{"compound": "amorphous As22S78", "method": "ML-r²SCAN+rVV10", "remark": "a learned potential made the glass", "Young modulus [GPa]": 11}